Estimates for ideal, clean interfaces

| Compound | Theory | Remark | Work of separation W_sep [J/m²] |
|---|---|---|---|
| P6_3/mcm Hf5Si3(10-10)/Pnnm RuAs2(010) interface | estimated r²SCAN+rVV10 | this method failed a lab check: work of separation | 3.1 |
| P63/mmc Re(10-10) on Cmcm ZrSi(001) | estimated r²SCAN+rVV10 | - | 4.1 |
| R-3m CsICl2(12-32)/R-3m SmSI(0001) interface | estimated r²SCAN+rVV10 | - | 0.1 |
| Cmcm CaAg(001)/P-3m1 HfTe2(0001) interface | estimated r²SCAN+rVV10 | - | 1 |